Surrogate-model predictions for possibly hypothetical materials:

According to ML-DFT-HSE06, Ni4Sb9Mo6P2 [Pmm2, orthorhombic] has a predicted band-gap energy of 0.00 eV. At the ML-GW (G0W0 from HSE06) level, Mo2CaAs6Se5 [P-3m1, trigonal] shows a predicted band-gap energy of 1.20 eV. At the ML-DFT-HSE06 level, HgBePaK2Te5 [P1, triclinic] shows a predicted band-gap energy of 1.79 eV. At the ML-DFT-HSE06 level, Cs2GeCl4 [P21212] shows a predicted band-gap energy of 4.41 eV. At the ML-DFT-HSE06 level, SnCu2CaGeTe4 [R3m, rhombohedral] shows a predicted band-gap energy of 0.82 eV. At the ML-DFT-HSE06 level, InYO3 [R-3, rhombohedral] shows a predicted band-gap energy of 4.60 eV. At the ML-DFT-HSE06 level, Hg2Rb3Br7 [P2_1/c, monoclinic] shows a predicted band-gap energy of 2.82 eV. According to ML-DFT-HSE06, LuAc2LiSi2O8F2 [P2_1, monoclinic] has a predicted band-gap energy of 6.50 eV. At the ML-DFT-HSE06 level, K2TaBr4F2 [C2/m] shows a predicted band-gap energy of 2.48 eV. At the ML-DFT-HSE06 level, BeCs2GeTe4 [P2_12_12_1, orthorhombic] shows a predicted band-gap energy of 1.64 eV. According to ML-DFT-HSE06, Li3GaF6 [C2/m] has a predicted band-gap energy of 9.38 eV. At the ML-DFT-HSE06 level, BaSrLuBiO6 [F-43m] shows a predicted band-gap energy of 3.53 eV. According to ML-DFT-HSE06, C19H16InOSe [P1] has a predicted band-gap energy of 2.85 eV. According to ML-DFT-HSE06, Y2ScSbO7 [Imma] has a predicted band-gap energy of 4.76 eV. According to ML-DFT-HSE06, Bi8SiF6 [P1, triclinic] has a predicted band-gap energy of 0.76 eV. At the ML-GW (G0W0 from r²SCAN) level, ScCrS3 [P6322] shows a predicted band-gap energy of 1.87 eV. At the ML-DFT-HSE06 level, AlZnAgSe3 [Fmm2, orthorhombic] shows a predicted band-gap energy of 1.91 eV. According to ML-DFT-HSE06, InZnNa2F8 [P2/m, monoclinic] has a predicted band-gap energy of 1.89 eV. According to ML-DFT-HSE06, Ba3Mg2Cu2B6Sb4P [P-3m1] has a predicted band-gap energy of 0.00 eV. According to ML-DFT-HSE06, Rb4TiO4 [P42/nmc] has a predicted band-gap energy of 4.49 eV. At the ML-G0W0 with spin-orbit coupling level, In2ZnAl2P4S [P-1, triclinic] shows a predicted band-gap energy of 2.53 eV. At the ML-DFT-HSE06 level, NbTh2AcO8 [I-42m, tetragonal] shows a predicted band-gap energy of 5.45 eV. According to ML-DFT-HSE06, BiGa2CrS6 [R3, rhombohedral] has a predicted band-gap energy of 1.95 eV. At the ML-DD-RSH-CAM with spin-orbit coupling level, Si2B2O7 [Pmn2_1, orthorhombic] shows a predicted band-gap energy of 11.01 eV. At the ML-DFT-HSE06 level, MgTeO3 [R3c, rhombohedral] shows a predicted band-gap energy of 4.62 eV. According to ML-DFT-HSE06, Sc5Sb2As3Ru5 [P4/mmm, tetragonal] has a predicted band-gap energy of 0.00 eV. At the ML-DFT-HSE06 level, MgBiCsTe3 [P2_1/m, monoclinic] shows a predicted band-gap energy of 1.90 eV. At the ML-DFT-HSE06 level, Sc2FeBO4 [P-1, triclinic] shows a predicted band-gap energy of 0.74 eV. At the ML-DFT-HSE06 level, Fe2BiO5 [Pbam, orthorhombic] shows a predicted band-gap energy of 0.81 eV. At the ML-DFT-HSE06 level, NaSi2Ta3O12 [P2_1/c, monoclinic] shows a predicted band-gap energy of 5.24 eV. According to ML-DFT-HSE06, BiAlCdTe [Pmn2_1, orthorhombic] has a predicted band-gap energy of 0.81 eV. According to ML-DFT-HSE06, HgLi2SI2 [Cmc2_1, orthorhombic] has a predicted band-gap energy of 3.73 eV.